# Predictions of a model fitted to DFT (not first-principles results)

Calculations on tetragonal Ba3BeSe4 (P4/mmm, #123) with ML-r2SCAN+rVV10 yield a bulk modulus of 42.7 GPa.
Calculations on monoclinic Cu8Al2Si (C2/m, #12) with ML-DFT-r2SCAN yield a shear modulus of 54 GPa.
With ML-DFT-r2SCAN, we obtain for a neutral Fe vacancy in CmHf6N9 (R-3) (Fe-rich) a defect formation energy of 2.47 eV.
With ML-HSE06 + spin-orbit coupling, we obtain for the GaSb0.4375As0.5625–Zn0.6875Mg0.3125S0.125Se0.875 heterointerface, pseudomorphic on In0.3125Ga0.6875As(110) (remark: this method failed a lab check) a hole barrier from the first layer into the second of 1.72 eV.
Calculations on the SrSnO3–AgTaO3 heterointerface, pseudomorphic on AgSbO3(001) with an ML model of a dielectric-dependent hybrid + spin-orbit coupling (remark: this method failed a lab check) yield a hole barrier from the first layer into the second of -1.25 eV.
Calculations on amorphous Si87Ti13 oxide with ML-DFT-r2SCAN (remark: a learned potential made the glass) yield a static dielectric constant of 4.46.
With ML-DFT-r2SCAN, we obtain for Pt2Ga3 on Ge(001) an interface energy of 0.76 J/m².
Calculations on the (11-20) surface of BrI2N3 (P3m1) with ML-DFT-r2SCAN yield a surface energy of 0.13 J/m2.
Calculations on tetragonal CsBeIrF8 (P4/mbm, #127) with ML-DFT-HSE06 yield an estimated band gap of 2.26 eV.
Calculations on orthorhombic CaMnSiS4 (110) (Pmn21, #31) with ML-r2SCAN+rVV10 yield an ionization energy of 5.50 eV.
With ML-r2SCAN+rVV10, we obtain for 1L SnS2 contacted by In(101) a unrelaxed work of separation of 0.61 J/m².
Calculations on the AgSbO3–PbGe0.75Zr0.25O3 heterointerface, pseudomorphic on LaAl0.75Sc0.25O3(001) with an ML model of a dielectric-dependent hybrid + spin-orbit coupling (remark: this method failed a lab check) yield a hole barrier from the first layer into the second of -0.16 eV.
Calculations on orthorhombic Zn4ThN4 (Cmmm, #65) with ML-DFT-r2SCAN yield a bulk modulus of 143 GPa.
Calculations on a Sc/6H-SiC(000-1) Schottky contact with ML-DFT-r2SCAN yield an interface energy of -1.02 J/m².
With ML-r2SCAN+U+rVV10, we obtain for Cu2PuCl8 (P-1) an estimated band gap of 0.92 eV.
Calculations on TaV2 on ZnO(0001) with ML-DFT-r2SCAN yield an interface energy of -2.15 J/m².